Estimates, from a fitted model

For each compound: ML-estimated heat conductivity [W/(m K)]; ML-estimated enthalpy of formation [eV atom⁻¹]; ML-estimated volume per atom [Å³ per atom]
CrSiTe2.85S0.15, 1.01 -0.33 26.6
P$_{3}$S$_{6}$Zr, 2.43 -0.70 22.6
Co$_{2}$LiSn, 61 -0.12 13.22
Na$_{0.75}$Cs$_{0.25}$BH$_{4}$, 2.46 -0.35 11.40
AlLa$_{3}$O$_{6}$ (Cmc2$_{1}$, no. 36), 2.79 -3.7 15.47
PdS$_{6}$Zn$_{4}$, 2.58 -0.78 19.53
As$_{2}$Te$_{6}$Zn$_{3}$, 1.19 -0.29 28.8
TlAlTe2, 0.61 -0.52 30.8
CaNi5As3, 10.6 -0.55 14.32
FPrSe, 2.62 -3.2 19.78
FPbS$_{3}$SbSr, 0.72 -1.4 23.8
Bi$_{5}$Pr$_{3}$Ti, 8.0 -0.9 28.4
Gd$_{2.98}$Mg$_{0.02}$Fe$_{5}$O$_{12}$, 4.64 -2.6 12.07
Ag$_{4}$Ce$_{2}$InO$_{6}$P$_{3}$, 1.34 -1.8 15.94
Mn$_{9}$S$_{27}$Sb$_{8}$Ti$_{3}$, 0.97 -0.78 21.1
Li$_{0.73}$Ag$_{0.27}$InSe$_{2}$, 1.82 -0.8 25.6
ZrSb$_{0.99}$As$_{0.01}$Rh, 12.2 -1.1 20.3
MgSnP$_{1.67}$As$_{0.33}$, 4.05 -0.42 25.1
CuSb0.71Bi0.29S2, 0.80 -0.33 21.1
H5Ba4WN3O4, 1.39 -1.6 15.01
Fe$_{0.9412}$Rh$_{0.0818}$Sb, 2.76 -0.12 17.57
Na$_{3}$NbSe$_{4}$, 0.87 -1.1 26.0
BiCoFPbS$_{3}$, 0.75 -0.8 20.8
Ni$_{4}$P$_{2}$Ta, 8.3 -0.64 11.81